KAs(001) grown on Ta2Se(001) was studied in ML-r²SCAN+rVV10 (remark: this method failed a lab check), where its work of separation equals 0.35 J/m². Within ML-r²SCAN+rVV10, ScSi(111) grown on Au(111) (remark: this method failed a lab check) is found to have a work of separation of 2.49 J/m². Within ML-r²SCAN+rVV10, TiS2(0001) grown on hexagonal BN(0001) (remark: this method failed a lab check) is found to have a work of separation of 0.30 J/m². Y3GaO6(110) grown on BaHfN2(001) was studied in ML-r²SCAN+rVV10 (remark: this method failed a lab check), where its work of separation equals 1.12 J/m². P63/mmc MoS2(0001) on P42/mbc SeO2(100) was studied in ML-r²SCAN+rVV10 (remark: this method failed a lab check), where its work of separation equals 0.18 J/m². Within ML-r²SCAN+rVV10, Ta2Se3(10-1) grown on SnNb2O6(001) (remark: this method failed a lab check) is found to have a work of separation of 0.46 J/m². P21/m Nb2Se3(10-1) on R-3m CuAlO2(01-12) was studied in ML-r²SCAN+rVV10 (remark: this method failed a lab check), where its work of separation equals 0.51 J/m². Within ML-r²SCAN+rVV10, I4/mmm Ca4As2O(001) on C2/m NbSb2(20-1) (remark: this method failed a lab check) is found to have a work of separation of 0.78 J/m². Within ML-r²SCAN+rVV10, C2/m Sr2Ru3O10(10-1) on R-3m Al4C3(0001) (remark: this method failed a lab check) is found to have a work of separation of 2.07 J/m². Sc2C(0001) grown on Ge4As2Te7(0001) was studied in ML-r²SCAN+rVV10 (remark: this method failed a lab check), where its work of separation equals 1.96 J/m². LiC(112) grown on ZnO(11-20), lattice match 2 was studied in ML-r²SCAN+rVV10 (remark: this method failed a lab check), where its work of separation equals 1.25 J/m². Within ML-r²SCAN+rVV10, CoSi2(111) grown on Bi2TeO6(010) (remark: this method failed a lab check) is found to have a work of separation of 2.92 J/m².